Machine-learning estimates, not calculations

formula	theory	remark	result
TiC(100) deposited on RuSb₂(010)	surrogate r2SCAN+rVV10	this method failed a lab check: work of separation	work per unit area to separate the interface into two free surfaces 1.32 J m-2
B-terminated Mo₂B(001) with a Zn(0001) overlayer	surrogate r2SCAN+rVV10	this method has passed no lab check, and failed one on pairs that react	reversible work per unit area to separate the interface into two free surfaces 2.32 J m-2
Ru(0001) deposited on Fe₄N(111)	surrogate r2SCAN+rVV10	-	work per unit area to separate the interface into two free surfaces 5.57 J m-2
Zr₂InN(101̄0) deposited on KO(110)	surrogate r2SCAN+rVV10	this method failed a lab check: work of separation	work per unit area to separate the interface into two free surfaces 0.36 J m-2
Pnma GeSe(100) on Immm K2PtS2(001)	surrogate r2SCAN+rVV10	-	work per unit area to separate the interface into two free surfaces 0.34 J m-2
P63/mmc Ru(0001) on Pm-3m Cu3Au(100)	surrogate r2SCAN+rVV10	-	work per unit area to separate the interface into two free surfaces 4.07 J m-2
Hf₅Ge₃(101̄1) deposited on NbTe₄(100)	surrogate r2SCAN+rVV10	-	work per unit area to separate the interface into two free surfaces 2.03 J m-2
Nb₃Au(111) deposited on TaB(111)	surrogate r2SCAN+rVV10	-	work per unit area to separate the interface into two free surfaces 4.57 J m-2
C54-type TiSi₂(001) with an Ir(001) overlayer	surrogate r2SCAN+rVV10	this method has passed no lab check, and failed one on pairs that react	reversible work per unit area to separate the interface into two free surfaces 5.56 J m-2
Ba₂PbO₄(112) deposited on SrBi₂O₄(100)	surrogate r2SCAN+rVV10	-	work per unit area to separate the interface into two free surfaces 0.35 J m-2
PdAs₂(100) deposited on cubic CdS(110)	surrogate r2SCAN+rVV10	this method failed a lab check: work of separation	work per unit area to separate the interface into two free surfaces 0.84 J m-2
PdSi(011) with an Au(001) overlayer	surrogate r2SCAN+rVV10	this method has passed no lab check, and failed one on pairs that react	reversible work per unit area to separate the interface into two free surfaces 2.53 J m-2
KNdTe₂(101̄1) deposited on InSe(0001) [P6₃/mmc]	surrogate r2SCAN+rVV10	-	work per unit area to separate the interface into two free surfaces 0.19 J m-2
TaO₂(100) deposited on BaZnOS(110)	surrogate r2SCAN+rVV10	this method failed a lab check: work of separation	work per unit area to separate the interface into two free surfaces 0.81 J m-2
Li(111) deposited on ScCl₃(0001)	surrogate r2SCAN+rVV10	this method failed a lab check: work of separation	work per unit area to separate the interface into two free surfaces 0.49 J m-2
Nb₂AlC(0001) deposited on CuAu₃(100)	surrogate r2SCAN+rVV10	-	work per unit area to separate the interface into two free surfaces 4.28 J m-2